# Properties predicted by machine learning for known or invented materials (not calculations)

ML-DFT (r2SCAN) gives La<sub>2</sub>Zr<sub>2</sub>O<sub>7</sub> (lanthanum zirconate) (space group C2/m) an estimated slope of the minimum direct gap vs. ln(V/V<sub>0</sub>) of -1.9 eV.

ML-r²SCAN+U predicts that Fe<sub>10</sub>NiO<sub>22</sub>Ra<sub>2</sub>Sn<sub>2</sub> (space group P-3m1) has an estimated slope of the minimum direct gap vs. ln(V/V<sub>0</sub>) of 1.5 eV.

ML-DFT (r2SCAN) predicts that Mg2MnWN4 (space group Pmn21) has an estimated slope of the minimum direct gap vs. ln(V/V<sub>0</sub>) of 0.8 eV.

ML-r²SCAN+U predicts that As<sub>2</sub>Ba<sub>6</sub>O<sub>27</sub>Ta<sub>8</sub> (space group P-43m) has an estimated slope of the minimum direct gap vs. ln(V/V<sub>0</sub>) of 1.1 eV.

ML-r²SCAN+rVV10 predicts that Sr2TeSe (space group R-3m) has an estimated slope of the minimum direct gap vs. ln(V/V<sub>0</sub>) of 2.0 eV.

ML-r²SCAN+rVV10 gives potassium calcium chloride (K<sub>2</sub>CaCl<sub>4</sub>) (space group Pnma) an estimated slope of the minimum direct gap vs. ln(V/V<sub>0</sub>) of -2.5 eV.

ML-DFT (r2SCAN) gives lithium hafnium titanium oxide (Li<sub>4</sub>HfTiO<sub>6</sub>) (space group C2) an estimated slope of the minimum direct gap vs. ln(V/V<sub>0</sub>) of 0.1 eV.

ML-r²SCAN+rVV10 gives Br<sub>4</sub>H<sub>24</sub>O<sub>2</sub>Te<sub>19</sub> (space group P1) an estimated slope of the minimum direct gap vs. ln(V/V<sub>0</sub>) of 1.2 eV.

ML-r²SCAN+U predicts that cobalt aluminum vanadium oxide (CoAlV<sub>4</sub>O<sub>12</sub>) (space group C2) has an estimated slope of the minimum direct gap vs. ln(V/V<sub>0</sub>) of 0.4 eV.

ML-r²SCAN+U gives Engel's salt (KMgH<sub>9</sub>C<sub>2</sub>O<sub>10</sub>) an estimated slope of the minimum direct gap vs. ln(V/V<sub>0</sub>) of -4.9 eV.

ML-DFT (r2SCAN) gives silver magnesium bismuth oxide (AgMg<sub>2</sub>BiO<sub>4</sub>) (space group I-42m) an estimated slope of the minimum direct gap vs. ln(V/V<sub>0</sub>) of 0.9 eV.

ML-DFT (r2SCAN) gives Mg<sub>2</sub>MoO<sub>7</sub>S (space group P2<sub>1</sub>) an estimated slope of the minimum direct gap vs. ln(V/V<sub>0</sub>) of -0.6 eV.

ML-DFT (r2SCAN) predicts that praseodymium zirconium sulfide (Pr<sub>2</sub>ZrS<sub>5</sub>) (space group Pnma) (remark: 4f levels left out) has an estimated slope of the minimum direct gap vs. ln(V/V<sub>0</sub>) of 1.1 eV.

ML-DFT (r2SCAN) gives rhodium cadmium palladium sulfide (Rh<sub>2</sub>CdPdS<sub>4</sub>) (space group Pc) an estimated slope of the minimum direct gap vs. ln(V/V<sub>0</sub>) of -0.8 eV.

ML-DFT (r2SCAN) gives sodium cobalt fluoride (NaCoF<sub>6</sub>) (space group R-3) an estimated slope of the minimum direct gap vs. ln(V/V<sub>0</sub>) of 0.5 eV.

ML-r²SCAN+rVV10 predicts that MgSnSb2 (space group I-42d) has an estimated slope of the minimum direct gap vs. ln(V/V<sub>0</sub>) of -5.1 eV.

ML-r²SCAN+rVV10 predicts that C<sub>4</sub>H<sub>4</sub>TeN<sub>4</sub>O<sub>6</sub> (space group Pmna) has an estimated slope of the minimum direct gap vs. ln(V/V<sub>0</sub>) of 1.3 eV.

ML-DFT (r2SCAN) gives Cs2Li2AlCl3F4 (space group P4/nmm) an estimated slope of the minimum direct gap vs. ln(V/V<sub>0</sub>) of -4.6 eV.

ML-r²SCAN+rVV10 gives C<sub>6</sub>H<sub>5</sub>NO<sub>5</sub>Se (space group P-1) an estimated slope of the minimum direct gap vs. ln(V/V<sub>0</sub>) of 1.1 eV.

ML-r²SCAN+rVV10 gives C<sub>12</sub>H<sub>6</sub>N<sub>4</sub>O<sub>2</sub>Zn (space group Pc) an estimated slope of the minimum direct gap vs. ln(V/V<sub>0</sub>) of 1.6 eV.

ML-r²SCAN+rVV10 gives HAsO<sub>3</sub> (metaarsenic acid) (space group P-1) an estimated slope of the minimum direct gap vs. ln(V/V<sub>0</sub>) of -1.1 eV.

ML-DFT (r2SCAN) predicts that CaSn2O5 (space group C2/c) has an estimated slope of the minimum direct gap vs. ln(V/V<sub>0</sub>) of -8.5 eV.

ML-DFT (r2SCAN) predicts that Mg2MnAs2P6 (space group C2/m) has an estimated slope of the minimum direct gap vs. ln(V/V<sub>0</sub>) of 1.1 eV.

ML-r²SCAN+rVV10 gives Sr2TeS (space group Pmmn) an estimated slope of the minimum direct gap vs. ln(V/V<sub>0</sub>) of 2.7 eV.

ML-DFT (r2SCAN) predicts that Sr5Mn5In5Sb6As9 (space group P-1) has an estimated slope of the minimum direct gap vs. ln(V/V<sub>0</sub>) of 0.4 eV.

ML-r²SCAN+rVV10 predicts that CdSTe<sub>4</sub>Zn<sub>4</sub> (space group I-4) has an estimated slope of the minimum direct gap vs. ln(V/V<sub>0</sub>) of -4.2 eV.

ML-r²SCAN+U predicts that Ca<sub>6</sub>LiNa<sub>2</sub>O<sub>18</sub>Zn<sub>3</sub> (space group P-1) has an estimated slope of the minimum direct gap vs. ln(V/V<sub>0</sub>) of 0.4 eV.

ML-r²SCAN+rVV10 predicts that Be<sub>4</sub>P<sub>2</sub>Te (space group I-4m2) has an estimated slope of the minimum direct gap vs. ln(V/V<sub>0</sub>) of 1.5 eV.

ML-DFT (r2SCAN) gives barium magnesium zirconium oxide (BaMg<sub>2</sub>Zr<sub>2</sub>O<sub>7</sub>) (space group P-3c1) an estimated slope of the minimum direct gap vs. ln(V/V<sub>0</sub>) of -1.4 eV.

ML-DFT (r2SCAN) predicts that Pb4Cu(SeO4)2(OH)6 (space group P-1) has an estimated slope of the minimum direct gap vs. ln(V/V<sub>0</sub>) of 0.7 eV.

ML-DFT (r2SCAN) gives manganese gallium chromium oxide (Mn<sub>2</sub>GaCr<sub>3</sub>O<sub>8</sub>) (space group R-3m) an estimated slope of the minimum direct gap vs. ln(V/V<sub>0</sub>) of -0.4 eV.